{"formula": "interface of InAs0.5P0.3125Sb0.1875 with In0.8125Ga0.1875As0.5P0.5 grown on In0.5Ga0.5As(001)", "xc": "ML-HSE06+SOC", "remark": "this method failed a lab check", "conduction band offset Ec(In0.8125Ga0.1875As0.5P0.5) − Ec(InAs0.5P0.3125Sb0.1875) [eV]": 0.1}
{"formula": "interface of InxGa1−xSb (x = 0.25) with In0.4375Al0.3125Ga0.25As0.0625Sb0.9375 grown on In0.625Al0.375As(001)", "xc": "ML-HSE06+SOC", "remark": "this method failed a lab check", "conduction band offset Ec(In0.4375Al0.3125Ga0.25As0.0625Sb0.9375) − Ec(In0.25Ga0.75Sb) [eV]": 0.1}